Properties predicted by machine learning for materials that may not exist (not calculations).

Cs4KBaUCu2Br14 in P-31c by ML-HSE06 hybrid DFT → estimated Eg 2.13 eV